Estimates, from a fitted model

Columns: ML-estimated melting point [kelvins]; ML-estimated thermal conductivity k [W/(cm K)]; ML-estimated polycrystalline bulk modulus [GPa]
Al6Mo9W2 | 2120 0.203 216
AsI5 | 385 0.0064 9.0
Hf4Nb | 2007 0.161 104
K3FeF6 | 1063 0.0213 38.4
Tl2Ge(BiSe3)2 [P-3] | 811 0.00375 29.6
OsBr4 | 503 0.0141 13.0
Sc0.7Hf0.3P | 2359 0.251 111
EuClI | 1043 0.0086 33.2
Na3LaBr6 | 822 0.0068 17.6
Fe2ZrS4 | 1570 0.0189 62
Ni3SnGe2 | 1134 0.479 136
antimony(V) fluoride [P63/mmc] | 350 0.0240 13.2
EuSiZnS4 [Ama2] | 1399 0.0152 48.0
Rb3DyBr6 | 1026 0.0064 13.0
F2 | 78.0 0.0233 4.01
Zr0.94Hf0.06Br2.87 | 890 0.0102 17.0
I2O7 | 465 0.056 28.2
CsPd2Se3 | 990 0.0140 21.9
YbRu2 | 1776 0.137 171
Ga2PtBr8 | 491 0.0078 11.1
Cu2Sn(AsS3)2 | 789 0.0107 35.1
SnSe0.1Br1.9 | 543 0.0053 18.9
Nb4Te9I8 | 954 0.0127 23.8
Cd2In | 485 0.75 48.2
SiPt5 | 1568 0.175 255
CsEr6Te2 | 1741 0.0258 40.1
GeCu2 [P63/mmc] | 943 0.63 120
ScNbTe4 | 1457 0.0368 34.9
Gd6Re2NiO17 | 1842 0.0195 152
BaTlSbSe3 | 985 0.0051 25.5
IrPd8 | 1709 0.54 203
Ho26Ru8Sn9 | 1521 0.0229 73